# Approximate values from a learned model for real and hypothetical materials (not simulated directly)

Task: estimate the ML-BEEF-vdW, on RPBE's structures result for an AgRh(0 0 1) slab (space group Pmma).
Answer: ΔE_ads of O* (DFT, BEEF-vdW) 1.7 eV

Q: What does ML-r²SCAN give for the (110) surface of GaPt2Rh5W4 (space group C2/m)?
A: The r²SCAN adsorption energy of H is -0.7 eV.

Q: What does ML-RPBE give for a Nb4V2O15(1 1 1) slab (space group Cmmm)?
A: The adsorption energy of atomic carbon at the GGA-RPBE level is 4.0 eV.

Task: estimate the ML-r²SCAN result for a BaIn6Pt6Au(2 -1 0) slab (space group P-1).
Answer: r2SCAN Ead(H2O) -0.7 eV